Estimates for ideal, clean interfaces

surrogate r2SCAN+rVV10 gives Fe4N (111) on TaB2 (0001) a work of separation per unit area of 5.13 J/m².

surrogate r2SCAN+rVV10 gives Ca2SiO4 (010) on CaPdF6 (01-12) a work of separation per unit area of 1.26 J/m².

surrogate r2SCAN+rVV10 gives the Zr-terminated orthorhombic perovskite-type CaZrO3 (010)/Cr (110) interface (remark: this method failed a lab check: a work of adhesion's change between two substrates) an interface separation energy of 1.91 J/m².

surrogate r2SCAN+rVV10 predicts that P4/nmm CuMnAs(100) on R-3 ScCl3(0001) (remark: this method failed a lab check: work of separation) has a work of separation per unit area of 0.32 J/m².